These calculated values have been blurred a little, so none is exact

zinc-blende CdTe, complex of a Te vacancy and a H atom at an interstitial site by approximate HSE06 → transition level above valence band (+3/+1) -0.57 eV
monoclinic HfO2, nearest-neighbor pair of a Cu interstitial and a Ca_Hf substitution by approximate HSE06 → +1/0 charge-state transition energy above the VBM 1.24 eV
α-Al2O3, substitutional magnesium on the aluminum sublattice beside carbon substituting for aluminum by approximate HSE06 → 0/-1 charge-state transition energy above the VBM 4.74 eV
beta-Ga2O3, beryllium atom occupying a gallium site next to a Ge_Ga substitution by approximate HSE06 → transition level above valence band (+1/0) 0.59 eV
wurtzite BeO, nearest-neighbour pair of the F_O substitutional defect and a single O vacancy by approximate HSE06 → +1/0 level, VBM-referenced 6.95 eV
α-CaF2, Y at a Ca site beside O replacing a F atom by approximate HSE06 (remark: the host may rearrange around O_F–Y_Ca(-2)) → transition level for 0/-2 relative to the VBM 9.03 eV
zinc-blende SiGe, C atom occupying a Si site next to a vacancy on the Si site, an ordered alloy by approximate HSE06 (remark: C_Si–v_Si(-2) can rearrange into a lower defect; C_Si–v_Si(-3) can rearrange into a lower defect; C_Si–v_Si can rearrange into a lower defect; at or just beyond a band edge in HSE06) → thermodynamic -2/-3 level above the valence band 1.25 eV
beta-Si3N4 [P63/m], O substituting for N next to Si on the N sublattice by approximate HSE06 → transition level above valence band (-1/-2) 3.97 eV
cubic In2O3, Mg_In-Si_In complex by approximate HSE06 (remark: the host may rearrange around Mg_In–Si_In(+2)) → +2/+1 level relative to the VBM 0.47 eV
wurtzite AlN [P63mc], nearest-neighbour configuration of H at an interstitial site and the H_i defect by approximate HSE06 → transition level above valence band (0/-2) 4.36 eV
hexagonal La2O3 [P-3m1], O_i defect adjacent to one Y atom in place of a host La atom by approximate HSE06 → location of ε(0/-2) above the valence band edge 2.62 eV
rutile TiO2, complex of aluminum substituting for titanium and the oxygen vacancy by approximate HSE06 (remark: sensitive to the host's soft mode) → +1/0 level, VBM-referenced 3.21 eV